Machine-learning estimates, not calculations

Dy(10-11) [P63/mmc] on a Bi2Ru2O7(111) [Fd-3m] substrate was studied in surrogate r2SCAN+rVV10, where its separation work equals 5.24 J/m².

Within surrogate r2SCAN+rVV10, I4/mmm Gd2BiO2(103) on R-3m Bi(0001) is found to have a separation work of 0.55 J/m².

IrGe4(0001) [P3121] on a Zr2InN(0001) [P63/mmc] substrate was studied in surrogate r2SCAN+rVV10, where its separation work equals 3.85 J/m².

Within surrogate r2SCAN+rVV10, P6/mmm LaCu2(0001) on I4/mmm Pa(110) is found to have a separation work of 3.26 J/m².

Within surrogate r2SCAN+rVV10, a film of Ce(001) on VSi2(11−21) (remark: this method has passed no lab check, and failed one on pairs that react) is found to have an ideal work of separation (W_sep) of 2.96 J/m².

Within surrogate r2SCAN+rVV10, NiMnSb(110) [F-43m] on a Sr2Nb2O7(010) [Cmc21] substrate (remark: this method failed a lab check: work of separation) is found to have a separation work of 1.34 J/m².

Within surrogate r2SCAN+rVV10, Pnma LaLuO3(100) on F-43m LiAlSi(110) is found to have a separation work of 1.81 J/m².

Within surrogate r2SCAN+rVV10, a film of Os(0001) on TaB(111) (remark: this method has passed no lab check, and failed one on pairs that react) is found to have an ideal work of separation (W_sep) of 5.45 J/m².

Mo(111) [Im-3m] on a Hf5Si3(10-11) [P63/mcm] substrate was studied in surrogate r2SCAN+rVV10, where its separation work equals 4.06 J/m².

Within surrogate r2SCAN+rVV10, ScSi(001) [Cmcm] on a SrO(100) [Fm-3m] substrate (remark: this method failed a lab check: work of separation) is found to have a separation work of 1.13 J/m².

Within surrogate r2SCAN+rVV10, P4/nmm ZrSiS(001) on Fm-3m ScSe(100) is found to have a separation work of 0.8 J/m².

Within surrogate r2SCAN+rVV10, P63/mmc Sr(0001) on Pnma ZrGe(010) is found to have a separation work of 1.64 J/m².